Surrogate-model predictions

With estimated r2SCAN+rVV10, we obtain for monoclinic PbTi3O7 (100) covered by cubic CuCl (110) a work of separation per unit area of 0.56 J/m^2. With estimated r2SCAN+rVV10, we obtain for orthorhombic Ru5Si3 (010) covered by hexagonal Ru (10-11) a work of separation per unit area of 4.87 J/m^2. Calculations on rhombohedral Sr2NBr (0001) covered by MAX-phase V2GaC (0001) with estimated r2SCAN+rVV10 (remark: this method failed a lab check: work of separation) yield a work of separation per unit area of 0.89 J/m^2. With estimated r2SCAN+rVV10, we obtain for Fd-3m LaRu2(100) on Pnma Bi2S3(100) (remark: this method failed a lab check: work of separation) a work of separation per unit area of 1.9 J/m^2. Calculations on I-43d Sc4C3(110) on P4/nmm LaOF(100) with estimated r2SCAN+rVV10 yield a work of separation per unit area of 1.82 J/m^2. Calculations on orthorhombic ScAlN2 (010) [wurtzite (10-10)] covered by C15 MgCu2 (100) with estimated r2SCAN+rVV10 (remark: this method failed a lab check: work of separation) yield a work of separation per unit area of 2.24 J/m^2. With estimated r2SCAN+rVV10, we obtain for orthorhombic PdP2O6 (210) covered by tetragonal FeNi (101) (remark: this method failed a lab check: work of separation) a work of separation per unit area of 1.8 J/m^2. With estimated r2SCAN+rVV10, we obtain for tetragonal CuGaSe2 (101) covered by tetragonal AgAuF4 (101) a work of separation per unit area of 0.92 J/m^2. With estimated r2SCAN+rVV10, we obtain for hexagonal NbN (10-11) covered by cubic TiN (100) a work of separation per unit area of 2.63 J/m^2. Calculations on orthorhombic NiSi (001) covered by orthorhombic IrSi (011) with estimated r2SCAN+rVV10 yield a work of separation per unit area of 3.21 J/m^2. Calculations on orthorhombic BaTiO3 (100) covered by cubic ScAl3 (100) with estimated r2SCAN+rVV10 (remark: this method failed a lab check: work of separation) yield a work of separation per unit area of 2.39 J/m^2. Calculations on the interface between La (111) and Ta-terminated Ta2AlC (0001) with estimated r2SCAN+rVV10 (remark: this method has passed no lab check, and failed one on pairs that react) yield an interface separation energy of 3.13 J/m^2. With estimated r2SCAN+rVV10, we obtain for Os(0001) on PtCoO2(11−20) (delafossite structure) (remark: this method has passed no lab check, and failed one on pairs that react) an interface separation energy of 3.04 J/m^2. With estimated r2SCAN+rVV10, we obtain for tetragonal Ni3P (110) covered by cubic TiRu (100) a work of separation per unit area of 4.52 J/m^2. Calculations on cubic SrTl (110) covered by cubic BaMoO3 (111) with estimated r2SCAN+rVV10 yield a work of separation per unit area of 1.5 J/m^2. Calculations on Ga(010) on K-ended KMgF3(001) (cubic perovskite structure) with estimated r2SCAN+rVV10 (remark: this method failed a lab check: a work of adhesion's change between two substrates) yield an interface separation energy of 0.3 J/m^2. Calculations on rock-salt HoS (100) covered by cubic LaSe (100) with estimated r2SCAN+rVV10 yield a work of separation per unit area of 0.88 J/m^2. Calculations on Sb(0001) on ZrC(110) (rock salt structure) with estimated r2SCAN+rVV10 (remark: this method has passed no lab check, and failed one on pairs that react) yield an interface separation energy of 1.81 J/m^2. Calculations on the interface between TiAl (101) and MoB (110) with estimated r2SCAN+rVV10 (remark: this method has passed no lab check, and failed one on pairs that react) yield an interface separation energy of 3.72 J/m^2. With estimated r2SCAN+rVV10, we obtain for Pa-3 PdAs2(100) on C2/c Li3TaO4(001) (remark: this method failed a lab check: work of separation) a work of separation per unit area of 0.66 J/m^2. With estimated r2SCAN+rVV10, we obtain for rhombohedral Ba3As2O8 (0001) covered by hexagonal Be (0001) (remark: this method failed a lab check: work of separation) a work of separation per unit area of 0.39 J/m^2. With estimated r2SCAN+rVV10, we obtain for the interface between Pb (111) and B-terminated HfB2 (0001) (remark: this method has passed no lab check, and failed one on pairs that react) an interface separation energy of 2.17 J/m^2. Calculations on zircon-type NbBO4 (110) covered by orthorhombic GeS (100) with estimated r2SCAN+rVV10 yield a work of separation per unit area of 0.26 J/m^2. Calculations on monoclinic Al2O3 (100) covered by cubic MgPd (100) with estimated r2SCAN+rVV10 (remark: this method failed a lab check: work of separation) yield a work of separation per unit area of 0.8 J/m^2.